{"compound": "film of largely disordered IrPd on amorphous HfO2", "method": "ML-r2SCAN", "remark": "a learned potential made the glass", "work per unit area to separate the interface without relaxation [J/m^2]": 1.48}
{"compound": "F6Li3U", "space_group": "Cmcm", "method": "ML-r2SCAN", "ΔHf [eV atom⁻¹]": -3.49}
{"compound": "Y6Sb5Se", "space_group": "C2/m", "method": "ML-r2SCAN", "plasma frequency [eV]": 3.07}
{"compound": "Se-doped Au at 700 K", "method": "ML-r2SCAN", "ΔG_seg at grain boundaries [eV]": -0.46}
{"compound": "amorphous Si51Co49 oxide", "method": "ML-r²SCAN+rVV10", "remark": "a learned potential made the glass", "energy of formation ΔEf [eV atom⁻¹]": -2.47}
{"compound": "FeNbS5", "space_group": "P2_1/m", "system": "neutral Nb vacancy (V(Nb)), Nb-rich chemical potentials", "method": "ML-r²SCAN+rVV10", "formation energy [eV]": 5.04}
{"compound": "La0.5Y0.5ScO3/YScO3 heterojunction on a (001) NaTa0.5Sb0.5O3 substrate", "method": "an ML model of a dielectric-dependent hybrid with spin–orbit coupling", "remark": "this method failed a lab check", "barrier height for electrons going from La0.5Y0.5ScO3 to YScO3 [eV]": 0.42}
{"compound": "Ca5GeP2", "space_group": "Pbcm", "system": "Ge vacancy (V(Ge)), growth conditions giving the lowest defect formation energy", "method": "ML-r²SCAN+rVV10 with HSE06 band edges", "remark": "further charges may be stable", "defect formation enthalpy with the Fermi energy at midgap [eV]": 1.00}
{"compound": "amorphous Hf60Al19Pd15Zr6 oxide", "method": "ML-r²SCAN+rVV10", "remark": "a learned potential made the glass", "gravimetric density [g/cm3]": 7.93}
{"compound": "La4Cu5Si8Hg4Pd15", "space_group": "R-3m", "method": "ML-r2SCAN", "G [GPa]": 35.0}
{"compound": "Fm-3m Pd(100) on P-31m SrSb2O6(11-20)", "method": "ML-r²SCAN+rVV10 with HSE06 band edges", "remark": "this method failed a lab check", "n-type Schottky barrier height [eV]": 1.65}
{"compound": "RhSbO4", "space_group": "P-1", "method": "ML-HSEsol", "static k value": 11.6}